{"formula": "EuPt4Ta3 intermetallic", "sg": "P4/mmm, #123", "xc": "ML-r2SCAN", "interband part of Im ε(ω) at a photon energy of 1.25 eV": 27}
{"formula": "SrReO2V", "sg": "Pmma, #51", "xc": "ML-r2SCAN", "interband part of Im ε(ω) at a photon energy of 1.25 eV": 9}
{"formula": "Sc5As4Te", "sg": "I4/mmm", "xc": "ML-r2SCAN", "interband part of Im ε(ω) at a photon energy of 1.25 eV": 8}
{"formula": "La2B4Si5", "sg": "Ibam", "xc": "ML-r2SCAN", "interband part of Im ε(ω) at a photon energy of 1.25 eV": 26}
{"formula": "Re4Co3Ru intermetallic", "sg": "P-6m2, #187", "xc": "ML-r2SCAN", "interband part of Im ε(ω) at a photon energy of 1.25 eV": 53}
{"formula": "FeMgBa3Ge4B3", "sg": "P-6m2, #187", "xc": "ML-r2SCAN", "interband part of Im ε(ω) at a photon energy of 1.25 eV": 17}
{"formula": "Sr3IrAg intermetallic", "sg": "Pmmn, #59", "xc": "ML-r2SCAN", "interband part of Im ε(ω) at a photon energy of 1.25 eV": 18}
{"formula": "Sm2NiGe5Rh2", "sg": "P-31m, #162", "xc": "ML-r2SCAN", "interband part of Im ε(ω) at a photon energy of 1.25 eV": 24}
{"formula": "LaZn2Pt4Al intermetallic", "sg": "R-3m, #166", "xc": "ML-r2SCAN", "interband part of Im ε(ω) at a photon energy of 1.25 eV": 37}
{"formula": "Pd2Al6Ti12Ta3HfC8", "sg": "R3m, #160", "xc": "ML-r2SCAN", "interband part of Im ε(ω) at a photon energy of 1.25 eV": 29}
{"formula": "DyPt2Ge2", "sg": "I4/mmm", "xc": "ML-r2SCAN", "interband part of Im ε(ω) at a photon energy of 1.25 eV": 20}
{"formula": "PdNi4Si2", "sg": "I4/mcm", "xc": "ML-r2SCAN", "interband part of Im ε(ω) at a photon energy of 1.25 eV": 35}
{"formula": "CaRh2PtSn intermetallic", "sg": "P4/nmm, #129", "xc": "ML-r2SCAN", "interband part of Im ε(ω) at a photon energy of 1.25 eV": 32}
{"formula": "Y9Al10Ag3Sn9 intermetallic", "sg": "Cmcm, #63", "xc": "ML-r2SCAN", "interband part of Im ε(ω) at a photon energy of 1.25 eV": 32}
{"formula": "La2HfPd3Sn4", "sg": "P-4m2", "xc": "ML-r2SCAN", "interband part of Im ε(ω) at a photon energy of 1.25 eV": 22}
{"formula": "ordered Ti2.5Hf2.5Si3", "sg": "Amm2, #38", "xc": "ML-r2SCAN", "interband part of Im ε(ω) at a photon energy of 1.25 eV": 25}